Within ML-r2SCAN, Sr2Ir4InAs3 in P-4m2 is found to have an ε2 at 5 eV excluding the intraband (Drude) term of 6.53.
Within ML-r2SCAN, TiNi5Ga2 in I4/mmm is found to have an ε2 at 5 eV excluding the intraband (Drude) term of 8.14.
FePd2Cu in R-3m was studied in ML-r2SCAN, where its ε2 at 5 eV excluding the intraband (Drude) term equals 5.35.
TiNbNiCo in P4mm was studied in ML-r2SCAN, where its ε2 at 5 eV excluding the intraband (Drude) term equals 11.0.